| formula | space group | case | functional | remark | result |
|---|---|---|---|---|---|
| crystalline Hf₃WC₄ gate electrode on a-HfO₂ | - | - | ML-r²SCAN | a learned potential made the glass | unrelaxed Wad 2.05 J/m^2 |
| Ba0.5Sr0.5TiO3/LaAl0.5Sc0.5O3 on CaSnO3(001) | - | - | an ML model of a dielectric-dependent hybrid with spin–orbit coupling | this method failed a lab check | barrier height for holes going from the first layer to the second layer 0.35 eV |
| Ni₆CuTe | Fm-3m | (111) surface plane | ML-r²SCAN | - | surface energy γ 1.34 J/m^2 |
| Sm₂O₂S | P-3m1 | (0001) surface plane, from the bulk band edges | ML-r²SCAN+rVV10 | 4f levels left out | ionization potential (IP) 5.54 eV |